Values estimated by a neural network for materials that may not exist

With ML-r²SCAN+rVV10 with HSE06 band edges, we obtain for P-6m2 WC(11-20) on Pnma Mg2SiO4(100) (remark: this method failed a lab check) an electron barrier of 2.6 eV.

With ML-r²SCAN+rVV10 with HSE06 band edges, we obtain for cubic Cu3TaSe4(100) contacted by trigonal Ta2N(10-10) (remark: this method failed a lab check) an electron barrier of 0.9 eV.

Calculations on tetragonal La2O2Te(101) contacted by cubic ScAl3(110) with ML-r²SCAN+rVV10 with HSE06 band edges (remark: this method failed a lab check) yield an electron barrier of 0.8 eV.

Calculations on tetragonal FeGa3(001) contacted by tetragonal RuO2(100) with ML-r²SCAN+rVV10 with HSE06 band edges (remark: this method failed a lab check) yield an electron barrier of 0.5 eV.

With ML-r²SCAN+rVV10 with HSE06 band edges, we obtain for I4/mcm CuAl2(211) on F-43m AlP(100) (remark: this method failed a lab check) an electron barrier of 0.8 eV.

Calculations on P63/mmc Ti2AlC(0001) on P-3c1 Mg4Ta2O9(0001) with ML-r²SCAN+rVV10 with HSE06 band edges (remark: this method failed a lab check) yield an electron barrier of 0.7 eV.

With ML-r²SCAN+rVV10 with HSE06 band edges, we obtain for I4/mcm Nb5Si3(100) on P-4m2 InGaP2(112) [zincblende (110)] (remark: this method failed a lab check) an electron barrier of 1.0 eV.

Calculations on orthorhombic SrCO3(100) contacted by trigonal SiTe2(0001) with ML-r²SCAN+rVV10 with HSE06 band edges (remark: this method failed a lab check) yield an electron barrier of 4.2 eV.